Estimates from a network trained on simulations for materials that may not exist (not calculations)

Calculations on Sr₂ZrO₄ (space group I4/mmm) with ML-r²SCAN0 (remark: without LO-TO splitting) yield a highest phonon wavenumber at q = 0 (without LO–TO splitting) of 660 cm-1. With ML-r²SCAN+rVV10, we obtain for RbFeTe₂ (space group C2/c) (remark: without LO-TO splitting) a highest phonon wavenumber at q = 0 (without LO–TO splitting) of 249 cm-1. Calculations on GeSbSe (space group C2/m) with ML-r²SCAN+rVV10 (remark: without LO-TO splitting) yield a highest phonon wavenumber at q = 0 (without LO–TO splitting) of 279 cm-1. Calculations on MnGa₂MgO₆ (space group C2/c) with ML-r²SCAN+U (remark: without LO-TO splitting) yield a highest phonon wavenumber at q = 0 (without LO–TO splitting) of 770 cm-1. Calculations on Cu2BeGeS4 (space group I-4) with ML-r²SCAN (remark: without LO-TO splitting) yield a highest phonon wavenumber at q = 0 (without LO–TO splitting) of 516 cm-1. With ML-r²SCAN, we obtain for TlReS₃ (space group R3̄) (remark: without LO-TO splitting) a highest phonon wavenumber at q = 0 (without LO–TO splitting) of 424 cm-1. Calculations on CuSr₃P₂S₂ (space group P4̄m2) with ML-HSE06 (remark: without LO-TO splitting) yield a highest phonon wavenumber at q = 0 (without LO–TO splitting) of 416 cm-1. With ML-r²SCAN, we obtain for CaAgSb (space group I4̄c2) (remark: without LO-TO splitting) a highest phonon wavenumber at q = 0 (without LO–TO splitting) of 190 cm-1. Calculations on MnSe (space group P6₃/mmc) with ML-r²SCAN+rVV10 (remark: without LO-TO splitting) yield a highest phonon wavenumber at q = 0 (without LO–TO splitting) of 213 cm-1. With ML-r²SCAN+rVV10, we obtain for Ba3Th2S7 (space group P42/mnm) (remark: without LO-TO splitting) a highest phonon wavenumber at q = 0 (without LO–TO splitting) of 356 cm-1. Calculations on Ca₂PtO₄ (space group Cmmm) with ML-r²SCAN (remark: without LO-TO splitting) yield a highest phonon wavenumber at q = 0 (without LO–TO splitting) of 573 cm-1. With ML-r²SCAN, we obtain for Te₁₀Mo₄Ir₇ (space group Cmm2) (remark: without LO-TO splitting) a highest phonon wavenumber at q = 0 (without LO–TO splitting) of 260 cm-1. Calculations on BaGa₂SiO₆ (space group C2/c) with ML-r²SCAN (remark: without LO-TO splitting) yield a highest phonon wavenumber at q = 0 (without LO–TO splitting) of 1030 cm-1. With ML-HSE06, we obtain for LaBi₃O₆ (space group Ia3̄) (remark: without LO-TO splitting) a highest phonon wavenumber at q = 0 (without LO–TO splitting) of 599 cm-1. With ML-r²SCAN+rVV10, we obtain for Ge(SO4)2 (space group C2/m) (remark: without LO-TO splitting) a highest phonon wavenumber at q = 0 (without LO–TO splitting) of 1382 cm-1. Calculations on Ca₃Mg₅Ge₆Te₆P₁₄ (space group Pna2₁) with ML-r²SCAN (remark: without LO-TO splitting) yield a highest phonon wavenumber at q = 0 (without LO–TO splitting) of 432 cm-1.